These calculated values have been blurred a little, so none is exact

approximate HSE06 predicts that lithium in an interstitial position adjacent to lutetium at the hafnium position in baddeleyite-type hafnium(IV) oxide has a binding energy E_b for Fermi level at the host's own trapped hole's level (energy released on pairing) of -0.05 eV.